- Pd5CrMg2 in Pbam, orthorhombic: ML-r2SCAN meta-GGA cohesive energy 3.9 eV/atom
- Mg8In in C2/m, monoclinic: ML-r2SCAN meta-GGA reflectance at 450 nm 90 %